Estimated by a model fitted to DFT

film of orthorhombic copper antimony disulfide (001) on rhombohedral RbDyO₂(101̄1)
functional: surrogate r²SCAN+rVV10
work of separation per unit area: 0.5 J m⁻²

film of hexagonal hafnium(0001) on tetragonal thallium indium ditelluride (100)
functional: surrogate r²SCAN+rVV10
remark: this method failed a lab check: work of separation
work of separation per unit area: 1.8 J m⁻²

film of orthorhombic Cu₂SnTe₃(010) on tetragonal tin(100)
functional: surrogate r²SCAN+rVV10
work of separation per unit area: 0.6 J m⁻²

film of body-centered cubic lithium(110) on Nowotny–Juza lithium zinc phosphide (110)
functional: surrogate r²SCAN+rVV10
remark: this method failed a lab check: work of separation
work of separation per unit area: 1.1 J m⁻²

Pm-3n V3Sn(110) on Fm-3m Cu(100)
functional: surrogate r²SCAN+rVV10
work of separation per unit area: 3.7 J m⁻²

film of orthorhombic hafnium monosilicide (001) on hexagonal zirconium diboride (112̄0)
functional: surrogate r²SCAN+rVV10
work of separation per unit area: 2.9 J m⁻²

film of tetragonal InGaP₂(112) [zincblende (110)] on tetragonal copper indium diselenide (110)
functional: surrogate r²SCAN+rVV10
work of separation per unit area: 1.4 J m⁻²

rutile-structured silica(100) with a chromium(110) overlayer
functional: surrogate r²SCAN+rVV10
remark: this method failed a lab check: a work of adhesion's change between two substrates
interface separation energy: 1.1 J m⁻²

P6422 TaSi2(0001) on P4/mmm SrNb4O6(001)
functional: surrogate r²SCAN+rVV10
work of separation per unit area: 1.8 J m⁻²

diniobium carbide (011̄1) with a potassium(110) overlayer
functional: surrogate r²SCAN+rVV10
remark: this method has passed no lab check, and failed one on pairs that react
interface separation energy: 0.9 J m⁻²

film of hexagonal chromium antimonide (101̄0) on hexagonal tantalum diboride (0001)
functional: surrogate r²SCAN+rVV10
work of separation per unit area: 3.3 J m⁻²

film of cubic Co₂MnGa(110) on cubic cadmium sulfide (110)
functional: surrogate r²SCAN+rVV10
remark: this method failed a lab check: work of separation
work of separation per unit area: 1.7 J m⁻²

film of Cu3Au-type HfIr₃(110) on tetragonal silver indium selenide (101)
functional: surrogate r²SCAN+rVV10
remark: this method failed a lab check: work of separation
work of separation per unit area: 2.6 J m⁻²

film of monoclinic CuAl(112̄) on cubic zirconia(110)
functional: surrogate r²SCAN+rVV10
remark: this method failed a lab check: work of separation
work of separation per unit area: 1.5 J m⁻²

film of body-centered cubic radium(100) on rhombohedral neodymium aluminate (101̄4)
functional: surrogate r²SCAN+rVV10
remark: this method failed a lab check: work of separation
work of separation per unit area: 0.9 J m⁻²

film of hexagonal NdGa₂(101̄1) on AlB2-type ThNi₂(101̄0)
functional: surrogate r²SCAN+rVV10
work of separation per unit area: 3.4 J m⁻²

film of trigonal zirconium diselenide (0001) on low-BaSi₂O₅(100)
functional: surrogate r²SCAN+rVV10
work of separation per unit area: 0.2 J m⁻²

Fd-3m ZrW2(110) on P63/mmc Mg(10-10)
functional: surrogate r²SCAN+rVV10
work of separation per unit area: 2.8 J m⁻²

P4/nmm CuMnAs(100) on R-3m MoB2(10-14)
functional: surrogate r²SCAN+rVV10
work of separation per unit area: 2.7 J m⁻²

Fm-3m NbN(100) on P6/mmm NbAu2(10-10)
functional: surrogate r²SCAN+rVV10
work of separation per unit area: 3 J m⁻²

P63/mmc PtSb(10-11) on I4/mmm WSi2(110)
functional: surrogate r²SCAN+rVV10
work of separation per unit area: 2.8 J m⁻²

Tl(0001) on MoB(110) (α-MoB structure)
functional: surrogate r²SCAN+rVV10
remark: this method has passed no lab check, and failed one on pairs that react
interface separation energy: 1.6 J m⁻²

film of hexagonal copper(II) sulfide (0001) on rhombohedral LaCuO₂(011̄2)
functional: surrogate r²SCAN+rVV10
remark: this method failed a lab check: work of separation
work of separation per unit area: 0.9 J m⁻²

film of cubic ytterbium(100) on anti-ThCr2Si2-type Gd₂BiO₂(103)
functional: surrogate r²SCAN+rVV10
work of separation per unit area: 1.3 J m⁻²

film of cubic zinc aluminate (111) on monoclinic titanium trisulfide (101̄)
functional: surrogate r²SCAN+rVV10
work of separation per unit area: 1.1 J m⁻²

Pnma IrSi(010) on Fm-3m Pb(110)
functional: surrogate r²SCAN+rVV10
work of separation per unit area: 1.8 J m⁻²

P41212 TeO2(100) on P-421m BaTe3(100)
functional: surrogate r²SCAN+rVV10
work of separation per unit area: 0.3 J m⁻²

film of hexagonal Ti₃Se₄(101̄0) on B2 SmRh(110)
functional: surrogate r²SCAN+rVV10
work of separation per unit area: 2 J m⁻²

film of fcc copper(110) on cubic Laves phase ZrW₂(100)
functional: surrogate r²SCAN+rVV10
work of separation per unit area: 4.2 J m⁻²

film of rhombohedral aluminum fluoride (011̄2) on hexagonal BaAgSb(101̄0)
functional: surrogate r²SCAN+rVV10
work of separation per unit area: 0.4 J m⁻²

film of cubic carbon(100) on half-Heusler TaRuSb(110)
functional: surrogate r²SCAN+rVV10
work of separation per unit area: 4.3 J m⁻²

film of trigonal cadmium metaarsenate (101̄0) on cubic strontium fluoride (111)
functional: surrogate r²SCAN+rVV10
work of separation per unit area: 0.6 J m⁻²